Machine-learning estimates, not calculations

Al(111) on KCl(001) (rock salt structure) by surrogate r2SCAN+rVV10 (remark: this method failed a lab check: a work of adhesion's change between two substrates) → ideal work of separation 0.28 J m-2
orthorhombic calcium hydride (001) with a hexagonal Nb3Se4(11-20) overlayer by surrogate r2SCAN+rVV10 (remark: this method failed a lab check: work of separation) → ideal work of separation 0.62 J m-2
tetragonal zirconia(001) with a rhombohedral boron(01-12) overlayer by surrogate r2SCAN+rVV10 → ideal work of separation 3.02 J m-2
cubic terbium nitride (100) with a trigonal platinum ditelluride (0001) overlayer by surrogate r2SCAN+rVV10 (remark: this method failed a lab check: work of separation) → ideal work of separation 0.66 J m-2
cubic iron rhodium (100) with a tetragonal niobium tetratelluride (100) overlayer by surrogate r2SCAN+rVV10 → ideal work of separation 2.21 J m-2
hexagonal Mo2GaC(10-12) with an orthorhombic Pd3B(110) overlayer by surrogate r2SCAN+rVV10 → ideal work of separation 3.26 J m-2
cubic ZrW2(111) with a tetragonal yttrium disilicide (001) overlayer by surrogate r2SCAN+rVV10 → ideal work of separation 4.41 J m-2
monoclinic zinc metasilicate (010) with a trigonal platinum diselenide (0001) overlayer by surrogate r2SCAN+rVV10 (remark: this method failed a lab check: work of separation) → ideal work of separation 0.34 J m-2